Machine-learning estimates, not calculations

A chromium atom at an interstitial site beside substitutional tungsten on the gallium sublattice in zinc-blende GaAs was studied in estimated HSE06, where its charge-neutral pair binding energy equals 0.85 eV.
Within ML-estimated HSE06, Y replacing a Ga atom beside As at a Ga site in wurtzite GaN is found to have an energy lowering upon pairing, As_Ga(+2) + Y_Ga(0) → As_Ga–Y_Ga(+2) of 0.19 eV.
Within ML-estimated HSE06, the 1NN complex of a single Cr interstitial with Zr on the La sublattice in A-type La2O3 is found to have a binding energy for all-neutral constituents of 0.85 eV.
Within estimated HSE06, As on Al's site next to Re on Al's site in rhombohedral LaAlO3 is found to have a charge-conserving binding energy for As_Al(+2) + Re_Al(+4) → As_Al–Re_Al(+6) of -1.06 eV.
The 1NN complex of N on the Ge sublattice with an interstitial Co atom in diamond-cubic Ge [Fd-3m] was studied in ML-predicted HSE06, where its binding energy (positive if they attract) (N_Ge(-1) + Co_i(+1) → N_Ge–Co_i(0)) equals 1.14 eV.
The Ag_Zn-F_i complex in wurtzite ZnO was studied in estimated HSE06, where its binding energy associated with Ag_Zn(-1) + F_i(-1) → Ag_Zn–F_i(-2) equals -0.2 eV.
The Ge vacancy adjacent to substitutional S on the Ge site in zinc-blende SiGe [F-43m] (an ordered alloy) was studied in ML-HSE06, where its binding energy of the complex formed via S_Ge(0) + v_Ge(-2) → S_Ge–v_Ge(-2) equals 1.63 eV.
The nearest-neighbour pair of interstitial Cl and substitutional Sr on the Al site in α-Al2O3 was studied in surrogate HSE06, where its fixed-charge binding energy (q = -2) equals 0.34 eV.
Within estimated HSE06, the C_O-Fe_Si complex in α-quartz SiO2 is found to have a binding energy at E_F = the valence band's top of 2.83 eV.
Within estimated HSE06, calcium at a copper site paired with nitrogen substituting for oxygen in cuprite Cu2O is found to have a neutral complex dissociation energy of 2.19 eV.
A complex of substitutional bismuth on the silicon sublattice and palladium in place of one silicon atom in diamond cubic Si was studied in ML-HSE06, where its neutral-state association energy equals 0.82 eV.
The first-neighbour pair formed by Cd occupying one B site and a vacant B site in BN [F-43m] was studied in ML-predicted HSE06, where its binding energy of the pair in charge state -3 equals 0.21 eV.